compound; symmetry; system; method; formation enthalpy [eV]
HfCuAl; Cmcm; neutral Al vacancy, Al-rich; ML-r2SCAN meta-GGA; 2.62
tetragonal Mg2CdTe3; P42/mnm; neutral magnesium-site vacancy, Mg-rich conditions; ML-r2SCAN+rVV10; 4.26
hexagonal MgCo2; P63/mmc; neutral cobalt-site vacancy, Co-rich conditions; ML-r2SCAN meta-GGA; 1.24
rhombohedral Ag2Ca(CO3)2; R-3; neutral oxygen-site vacancy, O-rich conditions; ML-HSE06 hybrid DFT; 3.74
rhombohedral HfGaTe3W2; R3m; neutral gallium-site vacancy, Ga-rich conditions; ML-r2SCAN meta-GGA; 1.07
Ni17S18; R-3m; neutral Ni vacancy, Ni-rich; ML-r2SCAN meta-GGA; 0.97
Y4AuTe; Pnma; neutral Te vacancy, Te-rich; ML-r2SCAN+rVV10; 4.42
La4BiTe7; P-4m2; neutral La vacancy, La-rich; ML-r2SCAN+rVV10; 5.36
CuSiO(TaO4)2; P4/ncc; neutral Si vacancy, Si-rich; ML-r2SCAN+U; 12.29
Pb2AlO2N; Cmc21; neutral Pb vacancy, Pb-rich; ML-r2SCAN meta-GGA; 3.81
hexagonal Mn3ScN3; P63/m; neutral manganese-site vacancy, Mn-rich conditions; ML-r2SCAN meta-GGA; 1.44
Mn2TiTe4; C2/m; neutral Ti vacancy, Ti-rich; ML-r2SCAN meta-GGA; 2.30